Estimated by a model fitted to DFT

crystal & theory & remark & ideal work of separation [J/m²] \\
\hline
trirutile-type magnesium tantalate (100) covered by chalcopyrite CuBS2(110) & ML-predicted r2SCAN+rVV10 & - & 0.3 \\
orthorhombic Cu3Sn(100) covered by B2 thorium monotelluride (111) & ML-predicted r2SCAN+rVV10 & - & 2.2 \\
cubic lead telluride (100) covered by rhombohedral molybdenum diboride (10-11) & ML-predicted r2SCAN+rVV10 & this method failed a lab check: work of separation & 1.9 \\
P63/mmc Ru(10-10) on Cmcm CrB(010) & ML-predicted r2SCAN+rVV10 & - & 5.5 \\
orthorhombic Te2SO7(010) covered by cubic zirconium nitride (100) & ML-predicted r2SCAN+rVV10 & this method failed a lab check: work of separation & 1.3 \\
tetragonal strontium tungstate (101) covered by titanium disilicide (001) [Cmcm] & ML-predicted r2SCAN+rVV10 & this method failed a lab check: work of separation & 0.7 \\
α-Ta(100) covered by face-centered cubic nickel(100) & ML-predicted r2SCAN+rVV10 & - & 4.6 \\
Im-3m Ta(110) on I4/m Ti5Se4(100) & ML-predicted r2SCAN+rVV10 & - & 1.9 \\
hexagonal LaGa2(10-11) covered by hexagonal scandium monotelluride (10-13) & ML-predicted r2SCAN+rVV10 & - & 1.7 \\
cubic strontium zirconate (100) covered by tetragonal dicobalt boride (211) & ML-predicted r2SCAN+rVV10 & this method failed a lab check: work of separation & 1.3 \\
B2 thallium chloride (110) covered by hexagonal YCu5(11-21) & ML-predicted r2SCAN+rVV10 & this method failed a lab check: work of separation & 1.2 \\
P-6m2 MoC(11-20) on P2/c ScTaO4(010) & ML-predicted r2SCAN+rVV10 & this method failed a lab check: work of separation & 1.9 \\
Cmcm ScSi(001) on Pm-3m NdHg(100) & ML-predicted r2SCAN+rVV10 & - & 2.2 \\
L21 Co2MnSn(100) covered by cubic zirconium carbide (100) & ML-predicted r2SCAN+rVV10 & - & 3.5 \\
I4/mmm In(101) on P-3m1 HfSe2(0001) & ML-predicted r2SCAN+rVV10 & this method failed a lab check: work of separation & 0.4 \\
cubic calcium(111) covered by hexagonal aluminum diboride (10-11) & ML-predicted r2SCAN+rVV10 & - & 2 \\
cubic LaMg(100) covered by monoclinic Cu6Sn5(100) & ML-predicted r2SCAN+rVV10 & - & 2.3 \\
cubic ZrMo2(100) covered by anti-ThCr2Si2-type Gd2BiO2(001) & ML-predicted r2SCAN+rVV10 & - & 3.2 \\
orthorhombic rhodium(III) oxide (001) covered by orthorhombic Fe3Al2Si4(010) & ML-predicted r2SCAN+rVV10 & this method failed a lab check: work of separation & 4.1 \\
titanium dioxide (110) [P42/mnm] covered by MAX-phase Zr2InN(0001) & ML-predicted r2SCAN+rVV10 & this method failed a lab check: work of separation & 3.8 \\
fcc copper(100) covered by cubic vanadium dihydride (110) & ML-predicted r2SCAN+rVV10 & - & 2.5 \\
wurtzite-stannite Cu2CdSiS4(010) covered by monoclinic Ba2Bi2O5(100) & ML-predicted r2SCAN+rVV10 & - & 0.6 \\
Cmcm HfSi2(001) on Immm Nb3B4(001) & ML-predicted r2SCAN+rVV10 & - & 3.7 \\
Fm-3m Na2S(111) on P63/mmc BN(0001) & ML-predicted r2SCAN+rVV10 & - & 0.3 \\